Surrogate-model predictions

crystal, case, theory, remark, result
alpha-quartz SiO2, P_O-Zn_Si complex, ML-predicted HSE06, shallow levels aren't counted, position of the +2/+1 level above the VBM 1.72 eV
quartz-type GeO2, Mn on the Ge sublattice immediately neighbouring Sn occupying one Ge site, surrogate HSE06, shallow levels aren't counted, 0/-1 charge-state transition energy above the VBM 3.85 eV
monoclinic Ga2O3, "carbon at an oxygen site next to an extra, interstitial copper atom", ML-HSE06, shallow levels aren't counted, +5/+3 charge-state transition energy above the VBM 1.87 eV
bixbyite Y2O3, Li on the Y sublattice paired with the P-on-O substitution at nearest-neighbour distance, surrogate HSE06, shallow levels aren't counted, transition level above valence band (+3/+1) 2.32 eV